{"formula": "Ga3(V2O7)2", "sg": "P-1", "xc": "ML-r2SCAN+U", "mean sound speed [km/s]": 4.08}
{"formula": "CdAu(SeO3)2", "sg": "C2/c", "xc": "ML-DFT (r2SCAN)", "mean sound speed [km/s]": 1.84}
{"formula": "Cs3SiS4", "sg": "#121", "xc": "ML-DFT (r2SCAN)", "mean sound speed [km/s]": 1.65}
{"formula": "SnGaTe", "sg": "#166", "xc": "ML-r2SCAN+rVV10", "mean sound speed [km/s]": 1.87}